Approximate values from a learned model for real and hypothetical materials:

Sc2O2S(0001) on top of LaTaO4(100) / ML-r2SCAN+rVV10 / interface dipole potential step ΔV 0.86 eV
P-3m1 Pr2O3(0001) on C2/c LuNbO4(22-1) / ML-r2SCAN+rVV10 / interface dipole potential step ΔV -1.14 eV
CaF2(110) on top of Ba2ZrS4(001), coincidence cell 2 / ML-r2SCAN+rVV10 / interface dipole potential step ΔV -0.55 eV
Mn3InN(110) (Pm-3m) on top of InSe(0001) (P63/mmc) / ML-r2SCAN+rVV10 / interface dipole potential step ΔV -0.74 eV
rhombohedral GeTe(11-20) on top of KAgO(110) / ML-r2SCAN+rVV10 / interface dipole potential step ΔV 1.64 eV
I4/mcm CuAl2(101) on I-42d CuGaSe2(101) / ML-r2SCAN+rVV10 / interface dipole potential step ΔV 0.04 eV
K2SiF6(111) on top of CuGaSe2(110) / ML-r2SCAN+rVV10 / interface dipole potential step ΔV -0.42 eV
rhombohedral Al2O3(0001) on top of Li2Te(111) / ML-r2SCAN+rVV10 / interface dipole potential step ΔV 0.24 eV
AlGa3N4(010) [wurtzite (11-20)] on top of t-HfO2(100) / ML-r2SCAN+rVV10 / interface dipole potential step ΔV 1.27 eV
trigonal Si3N4(10-10) on top of GaPO4(10-10) / ML-r2SCAN+rVV10 / interface dipole potential step ΔV -0.36 eV
MgO(100) on top of cubic CdSe(100) / ML-r2SCAN+rVV10 / interface dipole potential step ΔV -0.96 eV
CaMg2N2(10-11) on top of cubic GaN(110) / ML-r2SCAN+rVV10 / interface dipole potential step ΔV -2.25 eV
Mg2GeO4(110) on top of Ho2Se3(101) (Pnma), coincidence cell 2 / ML-r2SCAN+rVV10 / interface dipole potential step ΔV 0.00 eV
TaMoN(001) on top of PrOI(001) / ML-r2SCAN+rVV10 / interface dipole potential step ΔV -0.17 eV
Pm-3m BaSnO3(100) on P42/mnm SnO2(110), fit 4 / ML-r2SCAN+rVV10 / interface dipole potential step ΔV -1.68 eV
Fd-3m Bi2Sn2O7(110) on R3m InSe(0001) / ML-r2SCAN+rVV10 / interface dipole potential step ΔV 0.10 eV
P63/mmc BaAgP(10-10) on Pm-3m SrTiO3(100), fit 2 / ML-r2SCAN+rVV10 / interface dipole potential step ΔV -0.32 eV
CuAl(001) on top of ferroelectric orthorhombic HfO2(110) / ML-r2SCAN+rVV10 / interface dipole potential step ΔV 1.54 eV
CuAl2(101) on top of CdTe(110) / ML-r2SCAN+rVV10 / interface dipole potential step ΔV 0.29 eV
CaCd2P2(0001) on top of Si2CN4(100) / ML-r2SCAN+rVV10 / interface dipole potential step ΔV -1.41 eV
RuIn3(101) on top of GaSb(110) / ML-r2SCAN+rVV10 / interface dipole potential step ΔV -0.20 eV
TiIr3(100) on top of Sb2S3(100) / ML-r2SCAN+rVV10 / interface dipole potential step ΔV -0.02 eV
KNbO3(010) on top of Mg2Ge(110), coincidence cell 3 / ML-r2SCAN+rVV10 / interface dipole potential step ΔV -0.06 eV
tetragonal YSi2(001) on top of InF3(10-14) / ML-r2SCAN+rVV10 / interface dipole potential step ΔV -1.68 eV